Rough figures, taken from calculations and perturbed at random

fluorite CaF2, interstitial F next to interstitial F
functional: approximate HSE06
binding energy at E_F = mid-gap: 0.07 eV

cuprite Cu2O, H_i interstitial beside the O vacancy
functional: approximate HSE06
remark: the atom fills the vacancy
fixed-charge binding energy for v_O(0) + H_i(+1) → v_O–H_i(+1): 0.99 eV

rock-salt MgO, B on Mg's site next to Ti on Mg's site
functional: approximate HSE06
remark: B_Mg–Ti_Mg can rearrange into a lower defect
binding energy of the pair in charge state -1: 0.84 eV

monoclinic HfO2, Cu_i defect directly beside the N_O substitutional defect
functional: approximate HSE06
remark: the host may rearrange around N_O–Cu_i(+6); N_O–Cu_i(+6) may not be converged
reaction energy gain for N_O(+4) + Cu_i(+2) → N_O–Cu_i(+6): -1.48 eV